ML estimates for possibly hypothetical materials (not calculations)

With ML-r²SCAN, we obtain for La<sub>8</sub>ZnGa<sub>2</sub> [Immm, No. 71] a permittivity at 633 nm (ε1) of -11.7.

Calculations on Ba<sub>2</sub>MgInRh [P2/m, No. 10] with ML-r²SCAN yield a permittivity at 633 nm (ε1) of -1.5.